Surrogate-model predictions

{"compound": "diamond cubic Si", "space_group": "Fd-3m", "system": "substitutional Ga on the Si site and a single B atom replacing Si on neighbouring sites", "method": "ML-estimated HSE06", "remark": "shallow levels aren't counted", "0/-1 charge-state transition energy above the VBM [eV]": 0.21}
{"compound": "HfZrO4", "space_group": "Pc", "system": "Al_Zr-Si_Zr complex, an ordered alloy", "method": "surrogate HSE06", "remark": "shallow levels aren't counted", "position of the 0/-1 level above the VBM [eV]": 1.08}
{"compound": "wurtzite AlN", "system": "iron in place of one aluminum atom next to manganese replacing an aluminum atom", "method": "ML-estimated HSE06", "remark": "shallow levels aren't counted", "transition level above valence band (0/-1) [eV]": 2.24}
{"compound": "wurtzite GaN", "system": "As occupying one N site with the F_i defect as its nearest neighbour", "method": "surrogate HSE06", "remark": "shallow levels aren't counted", "transition level for +2/+1 relative to the VBM [eV]": 0.61}